Estimates for ideal, clean interfaces

Ir3Si(110) with a Hf(0001) overlayer was studied in surrogate r²SCAN+rVV10, where its interface separation energy equals 6.7 J/m².

Within surrogate r²SCAN+rVV10, NdOBr(001) with a NiB(111) overlayer (remark: this method failed a lab check: work of separation) is found to have an interface separation energy of 0.3 J/m².

Within surrogate r²SCAN+rVV10, Fm-3m RaF2(111) on R-3m YOF(0001) is found to have an interface separation energy of 1 J/m².

Within surrogate r²SCAN+rVV10, Bi2O3(10-1) with a Pt3Ge(112) overlayer (remark: this method failed a lab check: work of separation) is found to have an interface separation energy of 0.7 J/m².

Within surrogate r²SCAN+rVV10, AgAlO2(11-20) with a Nb2C(100) overlayer (remark: this method failed a lab check: work of separation) is found to have an interface separation energy of 3.1 J/m².

Within surrogate r²SCAN+rVV10, Se(10-10) with a P2O5(100) overlayer is found to have an interface separation energy of 0.1 J/m².

Within surrogate r²SCAN+rVV10, Sr2SnS4(100) with a cubic ZrO2(110) overlayer is found to have an interface separation energy of 0.8 J/m².

Co2Si(101) with a Na(110) overlayer was studied in surrogate r²SCAN+rVV10, where its interface separation energy equals 1.6 J/m².

Within surrogate r²SCAN+rVV10, Ta2B(101) with a ZrB2(11-20) overlayer is found to have an interface separation energy of 4.7 J/m².

Gd3BiO3(100) with a Co2FeSi(100) overlayer was studied in surrogate r²SCAN+rVV10 (remark: this method failed a lab check: work of separation), where its interface separation energy equals 2.2 J/m².

Pmn21 Ag3PS4(010) on Pmn21 Cu2MgSiSe4(010) was studied in surrogate r²SCAN+rVV10, where its interface separation energy equals 0.7 J/m².

Within surrogate r²SCAN+rVV10, Ca4Al6O13(100) with a Rh2S3(100) overlayer is found to have an interface separation energy of 0.8 J/m².

Within surrogate r²SCAN+rVV10, K2Te(111) with an AgScO2(0001) overlayer is found to have an interface separation energy of 1.5 J/m².

Pmc21 AlInN2(100) [wurtzite (11-20)] on Fm-3m AgCl(110) was studied in surrogate r²SCAN+rVV10, where its interface separation energy equals 1.4 J/m².

Within surrogate r²SCAN+rVV10, Hf5Ge3(10-10) with a LaBi(100) overlayer is found to have an interface separation energy of 2.1 J/m².

Within surrogate r²SCAN+rVV10, ZnO(10-10) with a Rh(100) overlayer (remark: this method failed a lab check: work of separation) is found to have an interface separation energy of 2.2 J/m².

Within surrogate r²SCAN+rVV10, Fm-3m Rb2O(111) on P63mc AlN(11-20) is found to have an interface separation energy of 0.4 J/m².

RuIn3(101) with a MgWO4(110) overlayer was studied in surrogate r²SCAN+rVV10, where its interface separation energy equals 0.9 J/m².

Within surrogate r²SCAN+rVV10, ThTe(111) with a PdSb2(100) overlayer is found to have an interface separation energy of 2.4 J/m².

CuBS2(101) with a ZrSi2(010) overlayer was studied in surrogate r²SCAN+rVV10 (remark: this method failed a lab check: work of separation), where its interface separation energy equals 2.5 J/m².

Within surrogate r²SCAN+rVV10, AlN(10-10) with a Co2MnSn(100) overlayer (remark: this method failed a lab check: work of separation) is found to have an interface separation energy of 2.8 J/m².

P4/nmm InBi(102) on P-6m2 MoP(0001) was studied in surrogate r²SCAN+rVV10, where its interface separation energy equals 2.8 J/m².

VFeSb(110) with a BaZrO3(110) overlayer was studied in surrogate r²SCAN+rVV10, where its interface separation energy equals 2.1 J/m².

Within surrogate r²SCAN+rVV10, SrHBr(001) with a TaN(10-10) [P-6m2] overlayer (remark: this method failed a lab check: work of separation) is found to have an interface separation energy of 0.3 J/m².

Within surrogate r²SCAN+rVV10, Ti5Al2C3(0001) with a Cu3Sn(100) overlayer is found to have an interface separation energy of 3.6 J/m².

Cu2CdSnTe4(001) with a Ta2N(0001) overlayer was studied in surrogate r²SCAN+rVV10 (remark: this method failed a lab check: work of separation), where its interface separation energy equals 2.6 J/m².

Within surrogate r²SCAN+rVV10, C2/m As2Te3(100) on I4/m Ba2CaWO6(101) is found to have an interface separation energy of 0.5 J/m².

Within surrogate r²SCAN+rVV10, ZnCl2(100) with a FeSi2(110) overlayer is found to have an interface separation energy of 0.9 J/m².

Within surrogate r²SCAN+rVV10, TbZn(110) with a Sc3InN(110) overlayer is found to have an interface separation energy of 2.2 J/m².

Within surrogate r²SCAN+rVV10, orthorhombic CaSnO3(001) with a cubic PbTiO3(110) overlayer is found to have an interface separation energy of 2.7 J/m².

Within surrogate r²SCAN+rVV10, Co2MnSi(111) with a BaAg5(0001) overlayer is found to have an interface separation energy of 2.5 J/m².

Within surrogate r²SCAN+rVV10, the Li(110)/MoSi-terminated Mo3Si(001) (A15 structure) interface (remark: this method has passed no lab check, and failed one on pairs that react) is found to have a work of interfacial separation per unit area of 2.1 J/m².